SnBe2ZnS4 in Pmn21, (010) surface / ML-DFT (r2SCAN) / IP 5.60 eV